Predictions of a model fitted to DFT for known or invented materials (not calculations).

a-SiO2/(Ag,W)Ox/a-HfO2 (interlayer with Ag:W = 50:50 and 10.9×10¹⁴ cations cm⁻²) by ML-r²SCAN (remark: a learned potential made the glass; this method failed a lab check; the HfO2 is largely crystalline) -> threshold voltage shift ΔVth -0.68 V
amorphous SiO2/HfO2 with a mixed-oxide dipole layer (50% Mg, 50% Na) by ML-r²SCAN (remark: a learned potential made the glass; this method failed a lab check; the HfO2 is largely crystalline) -> threshold voltage shift ΔVth -1.04 V
amorphous SiO2/HfO2 with a mixed-oxide dipole layer (75% B, 25% Dy) by ML-r²SCAN (remark: a learned potential made the glass; this method failed a lab check; the HfO2 is largely crystalline) -> threshold voltage shift ΔVth -0.23 V
amorphous SiO2/HfO2 with a mixed-oxide dipole layer (75% Ac, 25% Te) by ML-r²SCAN (remark: a learned potential made the glass; this method failed a lab check; the HfO2 is largely crystalline) -> threshold voltage shift ΔVth -0.65 V
SiO2/HfO2 (amorphous, dipole layer: U oxide, cation dose: 10.9×10¹⁴/cm²) by ML-r²SCAN (remark: a learned potential made the glass; this method failed a lab check; the HfO2 is largely crystalline) -> threshold voltage shift ΔVth -0.26 V
amorphous SiO2/HfO2 with an oxide layer of 75% Pm and 25% Zr by ML-r²SCAN (remark: a learned potential made the glass; this method failed a lab check; the HfO2 is largely crystalline) -> threshold voltage shift ΔVth -0.44 V
amorphous SiO2/HfO2 with a mixed-oxide dipole layer (50% Ho, 50% Tm) by ML-r²SCAN (remark: a learned potential made the glass; this method failed a lab check; the HfO2 is largely crystalline) -> threshold voltage shift ΔVth -0.29 V
amorphous SiO2/HfO2 with a mixed-oxide dipole layer (50% Cs, 50% Sm) by ML-r²SCAN (remark: a learned potential made the glass; this method failed a lab check; the HfO2 is largely crystalline) -> threshold voltage shift ΔVth -1.22 V
amorphous SiO2/HfO2 with a mixed-oxide dipole layer (50% Ac, 50% P) by ML-r²SCAN (remark: a learned potential made the glass; this method failed a lab check; the HfO2 is largely crystalline) -> threshold voltage shift ΔVth -0.50 V
amorphous SiO2/HfO2 with an oxide layer of Sr by ML-r²SCAN (remark: a learned potential made the glass; this method failed a lab check; the HfO2 is largely crystalline) -> threshold voltage shift ΔVth -1.15 V
amorphous SiO2/HfO2 with an oxide layer of 50% Mg and 50% Sm by ML-r²SCAN (remark: a learned potential made the glass; this method failed a lab check; the HfO2 is largely crystalline) -> threshold voltage shift ΔVth -0.43 V
amorphous SiO2/HfO2 with an oxide layer of 75% Zr and 25% Ce by ML-r²SCAN (remark: a learned potential made the glass; this method failed a lab check; the HfO2 is largely crystalline) -> threshold voltage shift ΔVth -0.29 V
amorphous SiO2/HfO2 with a dipole layer of U oxide by ML-r²SCAN (remark: a learned potential made the glass; this method failed a lab check; the HfO2 is largely crystalline) -> threshold voltage shift ΔVth -0.26 V
a-SiO2/(Ag,Ho)Ox/a-HfO2 (interlayer with Ag:Ho = 50:50 and 10.9×10¹⁴ cations cm⁻²) by ML-r²SCAN (remark: a learned potential made the glass; this method failed a lab check; the HfO2 is largely crystalline) -> threshold voltage shift ΔVth -0.83 V
amorphous SiO2/HfO2 with a mixed-oxide dipole layer (75% Mg, 25% Sc) by ML-r²SCAN (remark: a learned potential made the glass; this method failed a lab check; the HfO2 is largely crystalline) -> threshold voltage shift ΔVth -0.31 V
a-SiO2/(La,Tl)Ox/a-HfO2 (interlayer with La:Tl = 50:50 and 3.6×10¹⁴ cations cm⁻²) by ML-r²SCAN (remark: a learned potential made the glass; this method failed a lab check; the HfO2 is largely crystalline) -> threshold voltage shift ΔVth -0.92 V
amorphous SiO2/HfO2 with a mixed-oxide dipole layer (75% Bi, 25% Tl) by ML-r²SCAN (remark: a learned potential made the glass; this method failed a lab check; the HfO2 is largely crystalline) -> threshold voltage shift ΔVth -0.85 V
amorphous SiO2/HfO2 with a mixed-oxide dipole layer (75% Tb, 25% La) by ML-r²SCAN (remark: a learned potential made the glass; this method failed a lab check; the HfO2 is largely crystalline) -> threshold voltage shift ΔVth -0.48 V
amorphous SiO2/HfO2 with a mixed-oxide dipole layer (75% Gd, 25% Ba) by ML-r²SCAN (remark: a learned potential made the glass; this method failed a lab check; the HfO2 is largely crystalline) -> threshold voltage shift ΔVth -0.75 V
amorphous SiO2/HfO2 with a mixed-oxide dipole layer (50% Po, 50% Th) by ML-r²SCAN (remark: a learned potential made the glass; this method failed a lab check; the HfO2 is largely crystalline) -> threshold voltage shift ΔVth -0.78 V
amorphous SiO2/HfO2 with a dipole layer of In oxide by ML-r²SCAN (remark: a learned potential made the glass; this method failed a lab check; the HfO2 is largely crystalline) -> threshold voltage shift ΔVth -0.17 V
amorphous SiO2/HfO2 with a dipole layer of B oxide by ML-r²SCAN (remark: a learned potential made the glass; this method failed a lab check; the HfO2 is largely crystalline) -> threshold voltage shift ΔVth -0.14 V
amorphous SiO2/HfO2 with a mixed-oxide dipole layer (75% Ce, 25% Ag) by ML-r²SCAN (remark: a learned potential made the glass; this method failed a lab check; the HfO2 is largely crystalline) -> threshold voltage shift ΔVth -0.57 V
SiO2/HfO2 (amorphous, dipole layer: Ge oxide, cation dose: 10.9×10¹⁴/cm²) by ML-r²SCAN (remark: a learned potential made the glass; this method failed a lab check; the HfO2 is largely crystalline) -> threshold voltage shift ΔVth -0.06 V